Formula & Symmetry & Functional & Remark & Result \\
\hline
GaSb$_{0.375}$P$_{0.625}$/Al$_{0.4375}$Ga$_{0.5625}$As$_{0.9375}$Sb$_{0.0625}$ heterojunction, pseudomorphic on GaAs(001) & - & ML-HSE06+SOC & this method failed a lab check & valence band offset (GaP$_{0.625}$Sb$_{0.375}$ relative to Al$_{0.4375}$Ga$_{0.5625}$As$_{0.9375}$Sb$_{0.0625}$) 0.40 eV \\
TaNb8Cu2Se20 & P63/mmc & ML-HSE & - & estimated bandgap energy 0.00 eV \\
Pt$_{12}$ScMg$_{32}$Y$_{33}$ & P4/mmm, tetragonal & ML-r2SCAN, quasi-harmonic to first order & - & r²SCAN orientation-averaged coefficient of linear thermal expansion at room temperature 12.5 ppm/°C \\
Ca2In2Se5 & Pna21 & ML-r2SCAN+U+rVV10 & - & shear modulus of elasticity 17.7 GPa \\